At the ML-r2SCAN level, the point defect V_Ca⁰ in Ca2AlO2N in Cmc2_1 (Ca-rich) shows a ΔE_f of 6.1 eV.
At the ML-r²SCAN+rVV10 level, the point defect V_In⁰ in In5As3Se3 in Pmm2 (In-rich) shows a ΔE_f of 3.0 eV.
At the ML-r²SCAN+U level, the point defect V_C⁰ in C16H38I2N4O2 in P-1 (C-rich) shows a ΔE_f of 0.4 eV.
At the ML-r2SCAN level, the point defect V_Mg⁰ in Mg2Pd2Be in C2/c (Mg-rich) shows a ΔE_f of 1.9 eV.
According to ML-r2SCAN, the point defect V_Ni⁰ in MgNiSi2 in Cmcm (Ni-rich) has a ΔE_f of 1.9 eV.
According to ML-r²SCAN+U, the point defect V_O⁰ in MnTiO3 in R-3 (O-rich) has a ΔE_f of 6.0 eV.
At the ML-r2SCAN level, the point defect V_O⁰ in NaZnO in I4/mmm (O-rich) shows a ΔE_f of 4.4 eV.
According to ML-r2SCAN, the point defect V_In⁰ in Ni3In7 in Im-3m (In-rich) has a ΔE_f of 1.3 eV.